Estimates, from a fitted model

Columns: ML-estimated modulus of compression [gigapascals]; ML-estimated thermal conductivity k [W/m·K]
SiSO₄ | 26 5.4
Cl₀.₂Br₀.₈ | 8.0 0.80
Sr₂ZnO₂Br₂ | 50 1.83
rock-salt cobalt monohydride | 200 36.2
Ca₀.₉₂Ni₄Sb₁₀.₅₉Sn₁.₄₁ | 80 10.0
DyYNiC₈ | 130 13.3
PrAsS₄ | 41 1.52
Gd₂Si | 58 3.70
CdNiGe₂O₆ | 150 4.49
V0.18Cr0.82 | 190 65
Al₀.₀₆Fe₀.₉₄F₃ | 22 4.64
Gd₄ZnGeO₉ | 140 1.89
K₄PbBr₆ | 13 0.50
Mn0.3Fe1.7GeO4 | 150 3.41
DySiAu | 110 6.9
Ba₂Zr₇O₁₆ | 160 2.41
CuGd₀.₇Nb₃.₃Si | 150 12.4
Yb₂Ag₅ | 67 52
SrZnAsF | 62 2.32
Zr0.2Hf0.8O2 | 190 4.45
Hf₀.₉₆Ce₀.₀₄C₀.₉₆₇ | 240 29.3
Zr₀.₄₅Hf₀.₅₅C₀.₈₂ | 200 31.6
Sr₀.₈Mg₀.₉₈₇Fe₀.₀₁Mn₀.₀₀₂C₂O₆.₂₀₁ | 90 4.05
IrCo2 (space group P63/mmc) | 250 62